Estimates, from a fitted model

# ML-estimated fundamental gap [eV]; ML-estimated coefficient of thermal conductivity [W/mK]; ML-estimated bulk modulus [GPa]; ML-estimated Young modulus [GPa]; ML-estimated atomic volume [Å³/atom]
NbO6RhSr2 is 1.9, 3.27, 170, 194, 12.50
BaScCuS2.9Se0.1 is 2.0, 1.35, 63, 92, 21.3
KLa0.85Mn0.15SiS4 is 3.1, 1.14, 31.3, 38.9, 25.2
Sr0.95Ba0.05CrO4 is 2.5, 3.04, 65, 67, 14.37
In0.1Zn2.9P2 is 1.4, 3.15, 71, 90, 18.85
Cs2K6Pd3I20 is 1.1, 0.52, 12.1, 12.3, 40.6
S6Sb2SiTl2 is 1.9, 0.56, 21.6, 30.4, 26.1
TbS0.97ClO0.03 is 3.3, 1.36, 60, 70, 23.4